Estimates, from a fitted model

Columns: ML-estimated transverse sound velocity [km/s]; ML-estimated Debye temperature [K]; ML-estimated volume per atom [Å³]; ML-estimated melting point [K]
Gd₂MgSi₂ [P4/mbm, No. 127] is 3.09 350 22 1827
RbYSnS4 is 2.04 209 28 1249
V3RhO9 is 2.93 388 13.4 1221
MoZrO is 3.76 485 14.0 2229
VRuSb0.95As0.05 is 2.44 299 17.8 1594
K2BaSe2 is 1.88 188 36 1363
Li3NdSe3 is 2.46 289 21 1419
IrCr₂C is 3.27 459 10.8 1917
RuMoZr is 2.78 340 16.9 2140
HfNiSb is 2.31 284 17.4 1785
ZnCe₂SiN₄ is 3.50 461 13.5 2228
K₈Zn₁₁.₃Cu₆.₇Sb₂₈ is 1.80 196 28 821
Ba₀.₄₂In₄Sb₁₀.₈Sn₁.₂ is 1.81 185 30 743
MgSb [Pbca, No. 61] is 2.28 248 27 983
AsTi₆Te₇ is 2.38 247 23 1585
GaSBr₇ is 1.23 123 33 371
VTi₃Sm₃O₁₃ is 3.51 487 12.2 1832
AgLuS₂ is 1.89 213 22 1520
Ba₀.₆₆Na₀.₃₄Co₂As₂ is 2.47 284 18.7 1361
Ir₂Fe₂₀Ca₃ is 2.75 347 14.2 1468